# Neural-network predictions for materials that may not exist

When MgZn₃AgRu₃ (P-1) is calculated with ML-r²SCAN, the plasma energy ħω_p is 3.34 eV.
We ran ML-r²SCAN on PrMoN2 (Pnma) and found that its plasma energy ħω_p is 2.02 eV.
When Sc5Te5S2 (C2/m) is calculated with ML-r²SCAN+rVV10, the plasma energy ħω_p is 1.82 eV.
When Ni₂RhPd₈ (C2/m) is calculated with ML-r²SCAN, the plasma energy ħω_p is 4.61 eV.
When LiInGe (F-43m) is calculated with ML-r²SCAN, the plasma energy ħω_p is 0.87 eV.
When Sm₃Ge₂Si₂ (Immm) is calculated with ML-r²SCAN, the plasma energy ħω_p is 3.44 eV.
We ran ML-r²SCAN+rVV10 on FeCoNi2Se5 (P6/mmm) and found that its plasma energy ħω_p is 2.19 eV.
When YV₃Zn₁₀Cu₉Au₂ (R-3m) is calculated with ML-r²SCAN, the plasma energy ħω_p is 2.55 eV.
When La2Am2Ga (Immm) is calculated with ML-r²SCAN, the plasma energy ħω_p is 2.23 eV.
When Ti₄RhCu (P4/mmm) is calculated with ML-r²SCAN, the plasma energy ħω_p is 3.40 eV.
When Pr₃GaCu₄Si₃ (I-4) is calculated with ML-r²SCAN, the plasma energy ħω_p is 2.78 eV.
When LaZr (Pnma) is calculated with ML-r²SCAN, the plasma energy ħω_p is 2.91 eV.
We ran ML-r²SCAN on La₃Au₂Ru₃ (Cmcm) and found that its plasma energy ħω_p is 2.23 eV.
We ran ML-r²SCAN on SiSnGe₅Mo (Cmmm) and found that its plasma energy ħω_p is 2.40 eV.
We ran ML-r²SCAN on Hf4Pd7Pt6 (P3m1) and found that its plasma energy ħω_p is 3.14 eV.
When HfIr5Ga3 (P63/mcm) is calculated with ML-r²SCAN, the plasma energy ħω_p is 3.27 eV.